Estimated by a model fitted to DFT

Calculations on Fm-3m AgBr(100) on P-3m1 MgAl2C2(10-11) with ML-estimated r2SCAN+rVV10 yield an ideal work of separation (W$_{sep}$) of 0.93 J m⁻².
Calculations on a film of Fe(110) on Hf-terminated SrHfO$_3$(101) with ML-estimated r2SCAN+rVV10 (remark: this method failed a lab check: a work of adhesion's change between two substrates) yield a separation work of 1.63 J m⁻².
With ML-estimated r2SCAN+rVV10, we obtain for an orthorhombic KO(010)/hexagonal TlInS$_2$(0001) stack an ideal work of separation (W$_{sep}$) of 0.29 J m⁻².
With ML-estimated r2SCAN+rVV10, we obtain for a film of Zn(0001) on Al-terminated V$_2$AlC(0001) (remark: this method has passed no lab check, and failed one on pairs that react) a separation work of 1.7 J m⁻².
Calculations on a hexagonal Hf(10$\bar{1}$1)/chalcopyrite AgGaTe$_2$(110) stack with ML-estimated r2SCAN+rVV10 (remark: this method failed a lab check: work of separation) yield an ideal work of separation (W$_{sep}$) of 2.3 J m⁻².
With ML-estimated r2SCAN+rVV10, we obtain for a hexagonal Cd(10$\bar{1}$1)/body-centered tetragonal In(001) stack an ideal work of separation (W$_{sep}$) of 1.04 J m⁻².
Calculations on a rhombohedral Bi$_2$Te$_2$Se(0001)/rhombohedral Bi$_4$Te$_3$(10$\bar{1}$4) stack with ML-estimated r2SCAN+rVV10 yield an ideal work of separation (W$_{sep}$) of 0.3 J m⁻².
Calculations on I41/amd Mo2N(100) on P63/mcm Zr5Si3(10-10) with ML-estimated r2SCAN+rVV10 yield an ideal work of separation (W$_{sep}$) of 3.68 J m⁻².
With ML-estimated r2SCAN+rVV10, we obtain for a cubic RuAl(100)/hexagonal K$_3$Sb(0001) stack (remark: this method failed a lab check: work of separation) an ideal work of separation (W$_{sep}$) of 1.63 J m⁻².
With ML-estimated r2SCAN+rVV10, we obtain for a kesterite Cu$_2$ZnSnS$_4$(100)/cubic FeS$_2$(100) stack an ideal work of separation (W$_{sep}$) of 0.94 J m⁻².
Calculations on an orthorhombic V$_2$B$_3$(111)/fcc Cu(110) stack with ML-estimated r2SCAN+rVV10 yield an ideal work of separation (W$_{sep}$) of 3.41 J m⁻².
With ML-estimated r2SCAN+rVV10, we obtain for Pm-3m LaMg(110) on Cmce CoGe2(201) an ideal work of separation (W$_{sep}$) of 2.6 J m⁻².
With ML-estimated r2SCAN+rVV10, we obtain for a film of RuAl(110) on C-terminated Ti$_3$AlC(111) (remark: this method has passed no lab check, and failed one on pairs that react) a separation work of 4.58 J m⁻².
With ML-estimated r2SCAN+rVV10, we obtain for a cubic YZn(100)/cubic Laves phase YPt$_2$(110) stack an ideal work of separation (W$_{sep}$) of 3.59 J m⁻².
Calculations on Pnma BaSi2O5(100) on Fm-3m Li3Sb(111) with ML-estimated r2SCAN+rVV10 yield an ideal work of separation (W$_{sep}$) of 0.92 J m⁻².
With ML-estimated r2SCAN+rVV10, we obtain for a rhombohedral NaScO$_2$(10$\bar{1}$4)/trigonal ZrS$_2$(0001) stack an ideal work of separation (W$_{sep}$) of 0.43 J m⁻².
Calculations on a cubic AgBr(100)/orthorhombic FeP$_2$(010) stack with ML-estimated r2SCAN+rVV10 yield an ideal work of separation (W$_{sep}$) of 0.73 J m⁻².
Calculations on a MAX-phase Ti$_2$AlN(0001)/hexagonal Tc(0001) stack with ML-estimated r2SCAN+rVV10 yield an ideal work of separation (W$_{sep}$) of 5.27 J m⁻².
With ML-estimated r2SCAN+rVV10, we obtain for P63/mmc La(0001) on P3121 GaPO4(0001) (remark: this method failed a lab check: work of separation) an ideal work of separation (W$_{sep}$) of 3.07 J m⁻².
Calculations on an orthorhombic TiGe$_2$(001)/tetragonal Ta$_2$Se(001) stack with ML-estimated r2SCAN+rVV10 yield an ideal work of separation (W$_{sep}$) of 0.72 J m⁻².
Calculations on an orthorhombic Cu$_3$Sn(001)/α-Ti$_3$AlC$_2$(0001) stack with ML-estimated r2SCAN+rVV10 yield an ideal work of separation (W$_{sep}$) of 3.48 J m⁻².
With ML-estimated r2SCAN+rVV10, we obtain for a cubic SrO(100)/monoclinic HfZrO$_4$(001) [ferroelectric hafnia (100)] stack an ideal work of separation (W$_{sep}$) of 1.41 J m⁻².
Calculations on Fd-3m Bi2Ir2O7(111) on Fm-3m Al(111) with ML-estimated r2SCAN+rVV10 yield an ideal work of separation (W$_{sep}$) of 3.08 J m⁻².
With ML-estimated r2SCAN+rVV10, we obtain for a hexagonal Ti$_2$InN(0001)/cubic ZnSe(111)B stack (remark: this method failed a lab check: work of separation) an ideal work of separation (W$_{sep}$) of 3.1 J m⁻².